# A fitted model's guesses for materials that may not exist

* tetragonal Sc2TiRh5B2 (P4/mbm, #127), paired Sc-on-Ti and Ti-on-Sc antisites, charge: 0: ML-r2SCAN site-exchange energy for two neighboring atoms 0.54 eV
* triple perovskite barium cobalt niobate, paired Co-on-Nb and Nb-on-Co antisites, charge: 0: ML-r2SCAN+U site-exchange energy for two neighboring atoms 1.25 eV
* triclinic KNaTh2Ag2As4 (P-1, #2), paired Na-on-Th and Th-on-Na antisites, charge: 0: ML-r2SCAN+rVV10 site-exchange energy for two neighboring atoms 0.94 eV
* orthorhombic ScZn (Cmcm, #63), paired Zn-on-Sc and Sc-on-Zn antisites, charge: 0: ML-r2SCAN site-exchange energy for two neighboring atoms 2.10 eV
* rhombohedral Co3Mn2S2 (R-3m, #166), paired Co-on-Mn and Mn-on-Co antisites, charge: 0: ML-r2SCAN site-exchange energy for two neighboring atoms 0.81 eV
* rhombohedral CaY7CuNi3Te5 (R3, #146), paired Ni-on-Te and Te-on-Ni antisites, charge: 0: ML-r2SCAN site-exchange energy for two neighboring atoms 2.19 eV
* Rh7Pt (Fm-3m), Pt and Rh on each other's sites, charge: 0: ML-r2SCAN site-exchange energy for two neighboring atoms 0.04 eV
* monoclinic YAg2Zn2 (C2/m, #12), paired Zn-on-Ag and Ag-on-Zn antisites, charge: 0: ML-r2SCAN site-exchange energy for two neighboring atoms 0.02 eV
* CdNi2In4 (Cmcm), In and Cd on each other's sites, charge: 0: ML-r2SCAN+rVV10 site-exchange energy for two neighboring atoms 0.32 eV
* orthorhombic Sr3Ag2In9 (Immm, #71), paired Ag-on-In and In-on-Ag antisites, charge: 0: ML-r2SCAN site-exchange energy for two neighboring atoms 0.10 eV
* UTi4S8 (R-3m), U and Ti on each other's sites, charge: 0: ML-r2SCAN site-exchange energy for two neighboring atoms 1.27 eV
* tetragonal W3Ga2 (P4/mbm, #127), paired Ga-on-W and W-on-Ga antisites, charge: 0: ML-r2SCAN site-exchange energy for two neighboring atoms 1.88 eV
* Y5Bi3 (Pnma), Bi and Y on each other's sites, charge: 0: ML-r2SCAN site-exchange energy for two neighboring atoms 3.48 eV
* orthorhombic ScZr6Co2 (Immm, #71), paired Sc-on-Zr and Zr-on-Sc antisites, charge: 0: ML-r2SCAN site-exchange energy for two neighboring atoms -0.13 eV
* tetragonal Zn5TeS4 (I-4m2, #119), paired Te-on-Zn and Zn-on-Te antisites, charge: 0: ML-r2SCAN site-exchange energy for two neighboring atoms 5.24 eV
* orthorhombic CaIn2Ni2 (Fddd, #70), paired Ni-on-In and In-on-Ni antisites, charge: 0: ML-r2SCAN site-exchange energy for two neighboring atoms 1.32 eV